Learned estimates of DFT results for real and hypothetical materials (not calculations).

trigonal Pd4PtAu7 (P-3m1) by ML-r²SCAN → plasma frequency 6.22 eV
orthorhombic KEuTa2O6 (Pmm2) by ML-r2SCAN, from the Fermi surface → mean plasma frequency 1.69 eV
rhombohedral Ca4CuSnIrRh (R-3m) by ML-r²SCAN → plasma frequency 3.75 eV
Rh3Pd2Pt4 (C2/m) by ML-r²SCAN → plasma frequency 5.60 eV
tetragonal La4Ag3Ga (P4/mmm) by ML-r²SCAN → plasma frequency 3.48 eV
tetragonal RhMgIn2 (P4/mmm) by ML-r²SCAN → plasma frequency 6.02 eV
Sr2Ca3Ag16Au15 (Immm) by ML-r2SCAN, from the Fermi surface → mean plasma frequency 4.64 eV
In4SnSbTe2 (P2/m) by ML-r2SCAN+rVV10 → plasma frequency 5.82 eV
hexagonal Re2P3 (P63/mmc) by ML-r²SCAN → plasma frequency 3.53 eV
monoclinic Y20Si12C (P2/m) by ML-r²SCAN → plasma frequency 1.35 eV
tetragonal Sc5IrGe2 (I4/mcm) by ML-r²SCAN → plasma frequency 1.78 eV
trigonal Ti2V5W5 (P3m1) by ML-r²SCAN → plasma frequency 4.12 eV
orthorhombic Sc3Fe3PdS5 (C2221) by ML-r²SCAN → plasma frequency 1.24 eV
tetragonal Ti5NiSn2 (I4/mcm) by ML-r²SCAN → plasma frequency 1.97 eV
monoclinic Pt6Bi2Si (C2/m) by ML-r²SCAN → plasma frequency 3.99 eV
orthorhombic Ti3Nb3Zn4Cu4Au4 (Pmc21) by ML-r²SCAN → plasma frequency 2.48 eV
monoclinic La4GeY2In (P2/m) by ML-r2SCAN+rVV10 → plasma frequency 2.27 eV
cubic Ta6NiAu (Pm-3) by ML-r²SCAN → plasma frequency 3.21 eV
tetragonal Ba5Ag4Ga (P4/mmm) by ML-r²SCAN → plasma frequency 3.68 eV
orthorhombic Sc24Mn5Al16 (Cmce) by ML-r²SCAN → plasma frequency 1.40 eV
monoclinic Ca2Au2Ga (C2/c) by ML-r²SCAN → plasma frequency 3.58 eV
Nb5NiSnPt (Fmmm) by ML-r²SCAN → plasma frequency 3.14 eV
monoclinic MgY5S6 (C2/m) by ML-r²SCAN → plasma frequency 4.15 eV
orthorhombic TaPd2Cu (Pmmn) by ML-r²SCAN → plasma frequency 4.05 eV